| Formula | Symmetry | Method | Result |
|---|---|---|---|
| ZnTl3Fr4O8 | C2/m | ML-r²SCAN | density of states effective mass of holes 5.1 m0 |
| SiSn3Hg8B4S16 | P-1 | ML-r²SCAN | Debye temperature ΘD based on the mean phonon frequency ⟨ω⟩ 459 K |
| HLaP4O12 | P21/c | ML-r²SCAN shifted to the HSE06 gap | νd 85 |
| Hf2Ni3RhGa4 | P-4m2 | ML-r²SCAN | imaginary dielectric function ε2 (interband only) at 0.75 eV 42.9 |